Estimates, from a fitted model

Columns: ML-estimated shear modulus [gigapascals]; ML-estimated thermal conductivity [W/(m K)]; ML-estimated Debye temperature [K]; ML-estimated volume per atom V₀ [Å^3]
Ga1 In1: 11.3, 67, 159, 22.6
AlHTa3: 97, 22.2, 332, 14.26
Er1 H1 Ho4 O8: 68, 1.87, 380, 12.97
C2 Co1 Sm1: 85, 6.6, 468, 12.67
Br3 K1 Ni1: 8.8, 1.01, 159, 27.5
Ni$_{4}$Bi$_{9.71}$Si$_{2.29}$: 18.1, 10.8, 143, 23.7
Co1 Lu1 O8 W2: 61, 2.78, 367, 11.56
Hg7 Sb3: 9.4, 8.0, 98.6, 26.0
Al6 Mn23: 70, 10.0, 442, 13.11
Be1 F5 Mg1 Na1: 33.6, 3.69, 502, 11.29
Al1 C4 Pt6 Si1 (P6$_{3}$/mmc, hexagonal): 54, 11.0, 246, 12.67
Ba1 Ga2 O7 Sm2: 74, 2.61, 451, 13.41
Ba2 Ca3 H2 O16 P4: 36.8, 1.56, 434, 12.76
Al1 Fe1 Pd2: 48.9, 43.7, 302, 14.14
Ti$_{3}$Si$_{0.6}$Ge$_{0.4}$C$_{2}$: 135, 32.5, 740, 12.08
O8 Os1 Sb1 W2: 59, 2.59, 344, 12.55